Q: What does ML-r²SCAN give for HfPO4 in I41md (at a temperature of 300 K)?
A: The κ_ph with boundary scattering for 100 nm grains is 4.09 W/m·K.

Q: What does ML-r²SCAN+U give for Cs2HfO3 in Pnma (at a temperature of 300 K)?
A: The κ_ph with boundary scattering for 100 nm grains is 1.09 W/m·K.

Q: What does ML-r²SCAN give for BaZrWO6 in P-31c (at a temperature of 300 K)?
A: The κ_ph with boundary scattering for 100 nm grains is 1.88 W/m·K.

Q: What does ML-r²SCAN+rVV10 give for BiMnTe2Br in P-1 (at a temperature of 300 K)?
A: The κ_ph with boundary scattering for 100 nm grains is 0.73 W/m·K.